Estimates from a network trained on simulations for materials that may not exist (not first-principles results):

1. Ca6Sb2AsP [P21/c], Na on Ca's site, in the growth that favours it most: ML-r2SCAN+rVV10 with HSE06 band edges (remark: further charges may be stable) midgap formation energy 0.8 eV
2. Ba3Ca3Ta18SiO53 [P4/ncc], interstitial H: an ML model of the study of a defect (r2SCAN+rVV10, against HSE06's band edges) (remark: further charges may be stable) mid-gap defect formation energy in the most favourable chemical-potential limit -0.4 eV
3. Sr$_3$CaO$_4$ [#65], Y incorporated on the Sr sublattice, in the growth limit that most favours this defect: ML-r2SCAN with HSE06 band edges (remark: further charges may be stable) midgap formation energy -1.7 eV
4. Na$_2$ZnSnS$_4$ [#121], Sn-on-Na antisite defect, in the growth limit that most favours this defect: ML-r2SCAN with HSE06 band edges (remark: further charges may be stable) midgap formation energy 0.9 eV
5. GeNb2O6 [Cc], F on O's site: an ML model of the study of a defect (r2SCAN, against HSE06's band edges, with one trapped carrier's self-interaction removed) (remark: further charges may be stable) mid-gap defect formation energy in the most favourable chemical-potential limit 0.0 eV
6. Rb$_5$BiMo$_4$O$_{16}$ [#15], Bi-on-Mo antisite defect, in the growth limit that most favours this defect: ML-r2SCAN with HSE06 band edges (remark: further charges may be stable) midgap formation energy 3.4 eV
7. Ra$_3$In$_2$O$_6$ [#139], N incorporated on the O sublattice, in the growth limit that most favours this defect: ML-r2SCAN with HSE06 band edges (remark: further charges may be stable) midgap formation energy 2.6 eV
8. PbSnTe$_2$ [#160], Bi incorporated on the Pb sublattice, in the growth limit that most favours this defect: ML-r2SCAN+rVV10 with HSE06 band edges (remark: further charges may be stable) midgap formation energy 0.3 eV
9. BeAl2SiP4 [I-4], interstitial H: an ML model of the study of a defect (r2SCAN, against HSE06's band edges) (remark: further charges may be stable) mid-gap defect formation energy in the most favourable chemical-potential limit 1.7 eV
10. CuSc$_2$O$_4$ [#2], Pt incorporated on the Cu sublattice: an ML model of the study of a defect (r2SCAN, against HSE06's band edges) (remark: further charges may be stable) mid-gap defect formation energy in the most favourable chemical-potential limit 1.8 eV
11. CuBSe$_2$ [#122], Mg incorporated on the Cu sublattice, in the growth limit that most favours this defect: ML-r2SCAN with HSE06 band edges (remark: further charges may be stable) midgap formation energy 1.9 eV
12. MgSe [P3221], Cl on Se's site, in the growth that favours it most: ML-r2SCAN+rVV10 with HSE06 band edges (remark: further charges may be stable) midgap formation energy -0.3 eV
13. paralaurionite (Pb(OH)Cl), N incorporated on the O sublattice, in the growth limit that most favours this defect: ML-r2SCAN+rVV10 with HSE06 band edges (remark: further charges may be stable) midgap formation energy 2.8 eV
14. orthorhombic antiperovskite Ba$_3$SiO, P interstitial: an ML model of the study of a defect (r2SCAN, against HSE06's band edges) (remark: further charges may be stable) mid-gap defect formation energy in the most favourable chemical-potential limit 1.3 eV
15. La$_3$SbO$_6$ [#148], K interstitial: an ML model of the study of a defect (r2SCAN, against HSE06's band edges) (remark: further charges may be stable) mid-gap defect formation energy in the most favourable chemical-potential limit 2.4 eV
16. Cs2TiSe3 [Cmcm], Se vacancy, in the growth that favours it most: ML-r2SCAN+rVV10 with HSE06 band edges (remark: further charges may be stable) midgap formation energy 0.5 eV